Learned estimates of DFT results for materials that may not exist

We ran ML-r2SCAN+rVV10 on C8H16Br4S2Te (P2_1/c) and found that its hole mass is 3.9 m_e. We ran ML-r2SCAN on Ba2MnS2F2 (P-4m2) and found that its hole mass is 4.4 m_e. We ran ML-r2SCAN+rVV10 on C14F11DyBr2O11 (P-1) and found that its hole mass is 13.8 m_e. We ran ML-r2SCAN on Ba2TbHO3 (P4/nmm) and found that its hole mass is 2.02 m_e. We ran ML-r2SCAN on LaSbSiO6 (P6_322) and found that its hole mass is 3.7 m_e. When Na10SrSn12 (I-43m) is calculated with ML-r2SCAN, the hole mass is 1.00 m_e. We ran ML-r2SCAN on CaSe2O6 (P2_1/c) and found that its hole mass is 4.1 m_e. We ran ML-r2SCAN on BaTaF7 (P21/m) and found that its hole mass is 10.5 m_e. We ran ML-r2SCAN on Tl2Se(PO4)2 (P321) and found that its hole mass is 2.61 m_e. When Mn2Re6NiO24 (C2/m) is calculated with ML-r2SCAN+U, the hole mass is 11.6 m_e. We ran ML-r2SCAN+rVV10 on MgCd2TeSe2 (I-4m2) and found that its hole mass is 0.74 m_e. When CaTcO3 (Pm-3m) is calculated with ML-r2SCAN, the hole mass is 1.75 m_e. When HfZrSn2S8 (R3m) is calculated with ML-r2SCAN+rVV10, the hole mass is 1.05 m_e. When C4H4ClCuO4TiSe (P21/c) is calculated with ML-r2SCAN+rVV10, the hole mass is 6.0 m_e. When Ca3CHf2N6 (C2/m) is calculated with ML-r2SCAN, the hole mass is 0.84 m_e. When NaLiMg4Al2S8 (P21/m) is calculated with ML-r2SCAN+rVV10, the hole mass is 1.91 m_e. We ran an ML model of a calculation of effective masses (r2SCAN on HSE06's structure, without spin-orbit coupling) on Sr14In2Ni3O20 (Ima2) and found that its mean hole mass is 1.84 mₑ. When C22H20B2F8P4 (P-1) is calculated with ML-r2SCAN+rVV10, the hole mass is 5.4 m_e. When GaTiAsO6 (P42nm) is calculated with ML-r2SCAN+rVV10, the hole mass is 1.65 m_e. We ran ML-r2SCAN+rVV10 on Sr8As5I (I-4) and found that its hole mass is 0.79 m_e. When Sc2Te2Se (P2_1/m) is calculated with ML-r2SCAN+rVV10, the hole mass is 0.38 m_e. We ran ML-r2SCAN+rVV10 on WSrSeO3 (P3m1) and found that its hole mass is 1.29 m_e. We ran ML-r2SCAN+rVV10 on Na5Sr3Si6Sb3As6 (P3_221) and found that its hole mass is 0.65 m_e. We ran ML-r2SCAN on Gd4Al6Pb2O17 (R-3m) and found that its hole mass is 3.8 m_e. We ran ML-r2SCAN+U on Sr4TaRuO8 (R3) and found that its hole mass is 9.7 m_e. We ran ML-r2SCAN+rVV10 on PdSBr2 (P-1) and found that its hole mass is 1.77 m_e. When RbPuBr6 (C2/m) is calculated with ML-r2SCAN+rVV10, the hole mass is 2.27 m_e. When Gd6Tl6Se10O39 (P-1) is calculated with ML-r2SCAN, the hole mass is 10.9 m_e. When Sc11Ti11S18Br18 (P1) is calculated with ML-r2SCAN+U, the hole mass is 8.0 m_e. When AgMnInO4 (Imma) is calculated with ML-r2SCAN, the hole mass is 2.22 m_e. We ran ML-r2SCAN on Li4SnS2O2 (I222) and found that its hole mass is 1.79 m_e. We ran ML-r2SCAN on Na2LiZn2Cl7 (P-42_1m) and found that its hole mass is 3.5 m_e.